Estimated by a model fitted to DFT

crystal & theory & remark & interfacial work of separation [J/m²] \\
\hline
Sb (0001) on top of TiSi (110) & ML-r²SCAN+rVV10 & this method has passed no lab check, and failed one on pairs that react & 0.9 \\
rhombohedral Ga2O3 (10-11) with a TiW (111) [bcc (111)] overlayer & ML-r²SCAN+rVV10 & this method failed a lab check: work of separation & 4 \\